Ca₃Ga₄Co₉Cu₁₆ in P4/mmm, #123 / ML-r²SCAN / B_0: 119 GPa
LuPt₃Mn₂ in Cmmm, #65 / ML-r²SCAN / B_0: 159 GPa
Fe₈Ti₃O₁₈ in P3, #143 / ML-r²SCAN+U / B_0: 192 GPa
SnGeI₄ in C2/m, #12 / ML-r²SCAN+rVV10 / B_0: 15.8 GPa
Ba2SiO2Se2 in P21/m / ML-r²SCAN+rVV10 / B_0: 43.0 GPa
Ca₂PdCu₃Ga₄ in P6/mmm, #191 / ML-r²SCAN / B_0: 83 GPa
Sr₃SnO₄ in P2₁/m, #11 / ML-r²SCAN / B_0: 62 GPa
Zr₁₂Mn₅In₉Ga₆Co₈ in P422, #89 / ML-r²SCAN / B_0: 110 GPa